Rough figures, taken from calculations and perturbed at random

aluminum(III) oxide (R-3c, rhombohedral), nitrogen–vacancy pair moving on the oxygen sublattice, corundum, q = -1 by approximate hybrid DFT (HSE06) (remark: At the highest saddle the closed shell isn't the lowest electronic state) -> E<sub>mig</sub> for 3D diffusion 5.09 eV
copper (Fm-3m, cubic), zirconium–vacancy pair moving on the copper sublattice, fcc by approximate DFT (r2SCAN) -> E<sub>mig</sub> for 3D diffusion 0.48 eV
gallium(III) antimonide (F-43m, cubic), interstitial silver diffusion, zinc-blende, q = +1 by approximate DFT (r2SCAN) -> E<sub>mig</sub> for 3D diffusion 0.1 eV
Cu2O (Pn-3m), As migration by the interstitial mechanism, cuprite, charge +1 by approximate DFT (r2SCAN) (remark: The lowest form's or the saddle's largest moves, in the smaller cell and then in HSE06, add up to over 0.8 Å, so HSE06's value is less sure) -> E<sub>mig</sub> for 3D diffusion 0.36 eV
HfSiO4 (I41/amd), Pt migration by the interstitial mechanism, zircon-type, charge +2 by approximate hybrid DFT (HSE06) -> [0 0 1] migration barrier 1.28 eV
diindium trioxide (Ia-3, cubic), interstitial manganese diffusion, bixbyite, q = +2, unpaired electrons: 5 by approximate DFT (r2SCAN) -> E<sub>mig</sub> for 3D diffusion 1.25 eV
germanium (Fd-3m, cubic), interstitial argon diffusion, diamond-cubic, q = 0 by approximate hybrid DFT (HSE06) -> E<sub>mig</sub> for 3D diffusion 1.12 eV
calcium difluoride (Fm-3m, cubic), interstitial nickel diffusion, fluorite-type, q = +2, unpaired electrons: 2 by approximate DFT (r2SCAN) -> E<sub>mig</sub> for 3D diffusion 1.94 eV
lithium metatantalate (R3c, rhombohedral), interstitial arsenic diffusion, rhombohedral, q = +5 by approximate DFT (r2SCAN) (remark: The lowest form's or the saddle's largest moves, in the smaller cell and then in HSE06, add up to over 0.8 Å, so HSE06's value is less sure) -> E<sub>mig</sub> for 3D diffusion 2.89 eV
gold (Fm-3m, cubic), niobium–vacancy pair moving on the gold sublattice, fcc by approximate DFT (r2SCAN) -> E<sub>mig</sub> for 3D diffusion 1.82 eV
gallium mononitride (P6<sub>3</sub>mc, hexagonal), interstitial iron diffusion, wurtzite, q = +2, unpaired electrons: 4 by approximate DFT (r2SCAN) -> migration barrier in the (0 0 1) plane 0.75 eV
carbon (Fd-3m, cubic), interstitial argon diffusion, diamond-cubic, q = 0 by approximate DFT (r2SCAN) (remark: At the highest saddle the closed shell isn't the lowest electronic state) -> E<sub>mig</sub> for 3D diffusion 3.25 eV